Estimated by a model fitted to DFT

Task: estimate the ML-predicted r2SCAN+rVV10 result for a cubic HfC(100)/L12 VIr3(100) junction.
Answer: interfacial work of separation 4 J/m²

Q: What does ML-predicted r2SCAN+rVV10 give for a tetragonal YSi2(001)/cubic BaMoO3(100) junction?
A: The interfacial work of separation is 2.4 J/m².

Task: estimate the ML-predicted r2SCAN+rVV10 result for a perovskite NdScO3(001)/loellingite FeAs2(001) junction.
Answer: interfacial work of separation 1.6 J/m²

Task: estimate the ML-predicted r2SCAN+rVV10 result for a tetragonal Nb3Si2(110)/trigonal Co2AlSi2(0001) junction.
Answer: interfacial work of separation 4.1 J/m²

Q: What does ML-predicted r2SCAN+rVV10 give for a rhombohedral RbTbS2(10-11)/cubic Ge(100) junction?
A: The interfacial work of separation is 0.7 J/m².

Q: What does ML-predicted r2SCAN+rVV10 give for an orthorhombic YGe(111)/orthorhombic GeS(100) junction (remark: this method failed a lab check: work of separation)?
A: The interfacial work of separation is 0.9 J/m².

Task: estimate the ML-predicted r2SCAN+rVV10 result for a monoclinic TaSb2(20-1)/cubic ScS(100) junction.
Answer: interfacial work of separation 1.3 J/m²

Task: estimate the ML-predicted r2SCAN+rVV10 result for R-3m TlBiS2(0001) on P63mc PbI2(0001) [4H polytype].
Answer: interfacial work of separation 0.2 J/m²

Task: estimate the ML-predicted r2SCAN+rVV10 result for Pm-3n Cr3Si(100) on P42/mnm SnO2(100) (remark: this method failed a lab check: work of separation).
Answer: interfacial work of separation 2.9 J/m²

Task: estimate the ML-predicted r2SCAN+rVV10 result for CeO2(111) with an Al(111) overlayer (remark: this method failed a lab check: a work of adhesion's change between two substrates).
Answer: interfacial work of separation 1.8 J/m²

Q: What does ML-predicted r2SCAN+rVV10 give for a cubic CeO2(110)/hexagonal K3Sb(0001) junction?
A: The interfacial work of separation is 0.9 J/m².

Task: estimate the ML-predicted r2SCAN+rVV10 result for TiAl(101) on Sr2TiO4(001) (K2NiF4 structure) (remark: this method failed a lab check: a work of adhesion's change between two substrates).
Answer: interfacial work of separation 1.3 J/m²

Task: estimate the ML-predicted r2SCAN+rVV10 result for P21/c Pt5Se4(001) on Pnma MoGe2(001).
Answer: interfacial work of separation 2 J/m²

Q: What does ML-predicted r2SCAN+rVV10 give for La2SiO5(100) with an In(101) overlayer (remark: this method failed a lab check: a work of adhesion's change between two substrates)?
A: The interfacial work of separation is 0.7 J/m².

Task: estimate the ML-predicted r2SCAN+rVV10 result for a tetragonal MoSi2(110)/cubic ZnSe(111)B junction (remark: this method failed a lab check: work of separation).
Answer: interfacial work of separation 1.2 J/m²

Task: estimate the ML-predicted r2SCAN+rVV10 result for a rhombohedral AgInO2(01-12)/cubic Ag2O(100) junction.
Answer: interfacial work of separation 1.3 J/m²

Q: What does ML-predicted r2SCAN+rVV10 give for a tetragonal SrWO4(001)/cubic GaP(100) junction?
A: The interfacial work of separation is 0.8 J/m².

Q: What does ML-predicted r2SCAN+rVV10 give for an orthorhombic Nb3B4(001)/trigonal SiO2(10-10) junction (remark: this method failed a lab check: work of separation)?
A: The interfacial work of separation is 3.4 J/m².

Task: estimate the ML-predicted r2SCAN+rVV10 result for SnO2(110) with a Hf(0001) overlayer (remark: this method failed a lab check: a work of adhesion's change between two substrates).
Answer: interfacial work of separation 4.7 J/m²

Q: What does ML-predicted r2SCAN+rVV10 give for a rhombohedral NaInSe2(01-12)/rock-salt KI(110) junction?
A: The interfacial work of separation is 0.4 J/m².

Task: estimate the ML-predicted r2SCAN+rVV10 result for R3m InSe(0001) on Fm-3m BaTe(100).
Answer: interfacial work of separation 0.3 J/m²

Task: estimate the ML-predicted r2SCAN+rVV10 result for an orthorhombic YGe(001)/trigonal SrMg2Sb2(0001) junction (remark: this method failed a lab check: work of separation).
Answer: interfacial work of separation 1.1 J/m²

Q: What does ML-predicted r2SCAN+rVV10 give for a half-Heusler LiZnP(110)/fluorite ThO2(110) junction?
A: The interfacial work of separation is 1.5 J/m².

Q: What does ML-predicted r2SCAN+rVV10 give for a bcc Li(110)/cubic LaMg2(110) junction?
A: The interfacial work of separation is 1.3 J/m².

Task: estimate the ML-predicted r2SCAN+rVV10 result for a β-YSF(10-10)/rhombohedral Sr2NBr(10-14) junction.
Answer: interfacial work of separation 0.5 J/m²

Task: estimate the ML-predicted r2SCAN+rVV10 result for an orthorhombic Y3TaO7(100)/orthorhombic Ta3N5(001) junction.
Answer: interfacial work of separation 2.2 J/m²

Task: estimate the ML-predicted r2SCAN+rVV10 result for a tetragonal Pd4S(100)/cubic HoTl(110) junction.
Answer: interfacial work of separation 3.5 J/m²

Task: estimate the ML-predicted r2SCAN+rVV10 result for a L12 VRh3(100)/cubic CoSi2(111) junction.
Answer: interfacial work of separation 4.4 J/m²